At the ML-r2SCAN meta-GGA level, tetragonal Mn₂CoAl (P4mm) shows a cohesive energy of 3.92 eV atom⁻¹.
At the ML-r²SCAN+rVV10 level, trigonal SrCe₂Mg₃Tl₂SbCl₁₃ (P3̄1c) shows a cohesive energy of 3.94 eV atom⁻¹.
At the ML-r²SCAN+rVV10 level, cubic YCuNiZn (F4̄3m) shows a cohesive energy of 3.98 eV atom⁻¹.
At the ML-r²SCAN+rVV10 level, triclinic C₁₂H₂₂Se₂O₃S (P1̄) shows a cohesive energy of 4.25 eV atom⁻¹.
At the ML-r2SCAN meta-GGA level, hexagonal Ti₂AuCu (P6₃/mmc) shows a cohesive energy of 4.44 eV atom⁻¹.
At the ML-r2SCAN meta-GGA level, Sc2Pd3Si2 (C2/m) shows a cohesive energy of 5.16 eV atom⁻¹.
At the ML-r²SCAN+rVV10 level, monoclinic NaTl₃Ce₂Te₆ (C2/m) shows a cohesive energy of 3.64 eV atom⁻¹.
At the ML-r2SCAN meta-GGA level, orthorhombic Li₆CaSn₂Bi (Immm) shows a cohesive energy of 2.53 eV atom⁻¹.
At the ML-r²SCAN+rVV10 level, triclinic Ba₅Te₄WS₁₄ (P1̄) shows a cohesive energy of 4.19 eV atom⁻¹.
According to ML-r2SCAN meta-GGA, hexagonal Ta₂Ni₃Pd₃Rh (P6₃/m) has a cohesive energy of 5.66 eV atom⁻¹.
At the ML-r2SCAN meta-GGA level, monoclinic Pb₁₅RuZr₁₆O₄₈ (Cm) shows a cohesive energy of 6.12 eV atom⁻¹.
At the ML-r²SCAN+rVV10 level, BaTi3Sb4 (Fmmm) shows a cohesive energy of 4.25 eV atom⁻¹.
At the ML-r2SCAN meta-GGA level, Hf3GaZn2 (P4/mmm) shows a cohesive energy of 4.45 eV atom⁻¹.
According to ML-r2SCAN meta-GGA, orthorhombic La₄Fe₈BPt₈C₃ (Cmm2) has a cohesive energy of 5.87 eV atom⁻¹.
At the ML-r2SCAN meta-GGA level, Mn2OsAs2 (Ibam) shows a cohesive energy of 4.22 eV atom⁻¹.
According to ML-r²SCAN+rVV10, triclinic Pt₂PbVBi₆ (P1) has a cohesive energy of 3.67 eV atom⁻¹.
According to ML-r²SCAN+rVV10, monoclinic BiSb₃Te₁₆ (P2₁/c) has a cohesive energy of 2.57 eV atom⁻¹.
According to ML-r²SCAN+rVV10, triclinic Bi₈RePb₇S₂₄ (P1) has a cohesive energy of 3.52 eV atom⁻¹.
According to ML-r2SCAN meta-GGA, trigonal KYW₂O₈ (P3̄m1) has a cohesive energy of 6.36 eV atom⁻¹.
At the ML-r2SCAN meta-GGA level, Al3Si (Pm-3m) shows a cohesive energy of 3.65 eV atom⁻¹.
At the ML-r2SCAN meta-GGA level, triclinic Tl₂Al₂SnTe₄ (P1̄) shows a cohesive energy of 3.06 eV atom⁻¹.
At the ML-r2SCAN meta-GGA level, HfNiTeS2 (C2) shows a cohesive energy of 4.88 eV atom⁻¹.
According to ML-r2SCAN meta-GGA, rhombohedral Sr₃Pt₇Co₂ (R3̄m) has a cohesive energy of 5.24 eV atom⁻¹.
According to ML-r²SCAN+rVV10, C14H14O2S2 (C2/c) has a cohesive energy of 4.89 eV atom⁻¹.
At the ML-r2SCAN meta-GGA level, tetragonal CaIrMgSi₂ (I4̄m2) shows a cohesive energy of 4.70 eV atom⁻¹.
According to ML-r2SCAN meta-GGA, orthorhombic MgHf₂O₅ (Immm) has a cohesive energy of 7.05 eV atom⁻¹.
According to ML-r2SCAN meta-GGA, tetragonal VSc₇ (I4/mmm) has a cohesive energy of 4.02 eV atom⁻¹.
At the ML-r2SCAN meta-GGA level, YSc3Cr12Ge8 (P63/mmc) shows a cohesive energy of 3.98 eV atom⁻¹.
According to ML-r²SCAN+rVV10, tetragonal K₄HfTe₄ (P4₂/nmc) has a cohesive energy of 3.46 eV atom⁻¹.
At the ML-r2SCAN meta-GGA level, monoclinic In₅N₆ (C2/m) shows a cohesive energy of 3.57 eV atom⁻¹.
According to ML-r2SCAN meta-GGA, monoclinic TiBi₂AsPd₂ (P2/m) has a cohesive energy of 3.75 eV atom⁻¹.
According to ML-r²SCAN+rVV10, trigonal Sc₃Te₇ (P3̄) has a cohesive energy of 4.05 eV atom⁻¹.